Predictions of a model fitted to DFT (not calculations).

Crystal, Symmetry, Theory, Remark, Estimated min. direct gap [eV]
C₁₁H₁₄I₂Te₆S, "P2₁, #4", ML-r2SCAN+rVV10, -, 1.45
Au₂ZrOSe₄, "P1, #1", ML-r2SCAN+rVV10, -, 0.80
Na2ThP2, P-3m1, ML-hybrid DFT (HSE06), -, 2.26
scandium thulium telluride ScTmTe₃, "R-3, #148", ML-hybrid DFT (HSE06), 4f levels left out, 1.67